Estimates, from a fitted model

compound | ML-estimated melting point [kelvin]
LuCoGe2 (Amm2), 1534
O₇Pb₂Y₂, 1842
Al₂B₁₂SSe, 2062
ORe₂, 2393
SeY₃, 1912
Cl₂I₄PbPr₂Te₂, 931